# Estimates from a network trained on simulations for known or invented materials (not calculations)

Calculations on amorphous Ge28.2Al9.9O43.3N18.6 with ML-DFT (r2SCAN) (remark: a learned potential made the glass) yield a static dielectric constant of 9.1.

Calculations on amorphous Hf/Nb-doped TiO2 (10 cation % Hf and 5 cation % Nb) with ML-DFT (r2SCAN) (remark: a learned potential made the glass) yield a static dielectric constant of 30.2.

With ML-DFT (r2SCAN), we obtain for amorphous Ta61Mg39 oxynitride with 18% N (remark: a learned potential made the glass) a static dielectric constant of 18.0.

With ML-DFT (r2SCAN), we obtain for amorphous (Al0.74Ga0.21B0.05)2O3 (remark: a learned potential made the glass) a static dielectric constant of 8.9.

Calculations on amorphous Si-Mg-P-O (cation ratio Si:Mg:P = 70:22:8) with ML-DFT (r2SCAN) (remark: a learned potential made the glass) yield a static dielectric constant of 4.92.

With ML-DFT (r2SCAN), we obtain for amorphous Al38N35Si27 oxide (remark: a learned potential made the glass) a static dielectric constant of 5.88.

Calculations on amorphous In47Al43Zr10 oxide with ML-DFT (r2SCAN) (remark: a learned potential made the glass) yield a static dielectric constant of 13.6.

With ML-DFT (r2SCAN), we obtain for amorphous Si33.1B3.1Al2.3O36.3N25.2 (remark: a learned potential made the glass) a static dielectric constant of 5.68.

With ML-DFT (r2SCAN), we obtain for amorphous potassium-arsenic-selenium (62 at.% K, 22 at.% As and 16 at.% Se) (remark: a learned potential made the glass) a static dielectric constant of 13.0.

With ML-DFT (r2SCAN), we obtain for amorphous tungsten-antimony-selenium (19 at.% W, 7 at.% Sb and 74 at.% Se) (remark: a learned potential made the glass) a static dielectric constant of 12.6.

With ML-DFT (r2SCAN), we obtain for amorphous arsenic-antimony-sulfur (32 at.% As, 27 at.% Sb and 41 at.% S) (remark: a learned potential made the glass) a static dielectric constant of 17.5.

Calculations on amorphous Si-doped ZnO (6 cation % Si) with ML-DFT (r2SCAN) (remark: a learned potential made the glass) yield a static dielectric constant of 11.6.

Calculations on amorphous Al40Bi33La27 oxide with ML-DFT (r2SCAN) (remark: a learned potential made the glass) yield a static dielectric constant of 18.0.

With ML-DFT (r2SCAN), we obtain for amorphous Ti-Ba-O (cation ratio Ti:Ba = 66:34) (remark: a learned potential made the glass) a static dielectric constant of 19.3.

Calculations on amorphous Ta-Si-Al-O (cation ratio Ta:Si:Al = 47:28:25) with ML-DFT (r2SCAN) (remark: a learned potential made the glass) yield a static dielectric constant of 9.4.

Calculations on amorphous Al-La-Zr-Si-O (cation ratio Al:La:Zr:Si = 37:35:22:6) with ML-DFT (r2SCAN) (remark: a learned potential made the glass) yield a static dielectric constant of 17.4.

With ML-DFT (r2SCAN), we obtain for amorphous La-Hf-Si-O (cation ratio La:Hf:Si = 38:33:29) (remark: a learned potential made the glass) a static dielectric constant of 16.1.

With ML-DFT (r2SCAN), we obtain for amorphous Sn-Ge-W-O (cation ratio Sn:Ge:W = 60:25:15) (remark: a learned potential made the glass) a static dielectric constant of 12.3.

With ML-DFT (r2SCAN), we obtain for amorphous Hf-Zr-Sr-O (cation ratio Hf:Zr:Sr = 67:24:9) (remark: a learned potential made the glass) a static dielectric constant of 19.4.

With ML-DFT (r2SCAN), we obtain for amorphous germanium-arsenic-antimony-selenium (14 at.% Ge, 10 at.% As, 28 at.% Sb and 48 at.% Se) (remark: a learned potential made the glass) a static dielectric constant of 20.0.

Calculations on amorphous Hf-La-Si-O (cation ratio Hf:La:Si = 46:31:23) with ML-DFT (r2SCAN) (remark: a learned potential made the glass) yield a static dielectric constant of 16.7.

Calculations on amorphous Ge47Te44S9 with ML-DFT (r2SCAN) (remark: a learned potential made the glass) yield a static dielectric constant of 29.7.

With ML-DFT (r2SCAN), we obtain for amorphous Y28.9Sr19.3O30N21.8 (remark: a learned potential made the glass) a static dielectric constant of 18.4.

Calculations on amorphous Hf-La-Ta-O (cation ratio Hf:La:Ta = 61:30:9) with ML-DFT (r2SCAN) (remark: a learned potential made the glass) yield a static dielectric constant of 21.1.

With ML-DFT (r2SCAN), we obtain for amorphous Ge-Al-W-O (cation ratio Ge:Al:W = 57:34:9) (remark: a learned potential made the glass) a static dielectric constant of 6.93.

Calculations on amorphous Ti-Ta-Nb-O (cation ratio Ti:Ta:Nb = 50:33:17) with ML-DFT (r2SCAN) (remark: a learned potential made the glass) yield a static dielectric constant of 25.0.

Calculations on amorphous Si36Ag20Se44 with ML-DFT (r2SCAN) (remark: a learned potential made the glass) yield a static dielectric constant of 13.5.

With ML-DFT (r2SCAN), we obtain for amorphous Si34.1Al3O43.4N19.5 (remark: a learned potential made the glass) a static dielectric constant of 5.44.

With ML-DFT (r2SCAN), we obtain for amorphous Si-Al-B-Ti-O (cation ratio Si:Al:B:Ti = 53:30:9:8) (remark: a learned potential made the glass) a static dielectric constant of 5.27.

With ML-DFT (r2SCAN), we obtain for amorphous (Si0.54Ti0.21Hf0.19Zr0.06)O2 (remark: a learned potential made the glass) a static dielectric constant of 8.7.

With ML-DFT (r2SCAN), we obtain for amorphous Hf22.3Si10.2Ga4O48.2N15.2 (remark: a learned potential made the glass) a static dielectric constant of 15.2.

Calculations on amorphous Si-doped BaO (4 cation % Si) with ML-DFT (r2SCAN) (remark: a learned potential made the glass) yield a static dielectric constant of 17.9.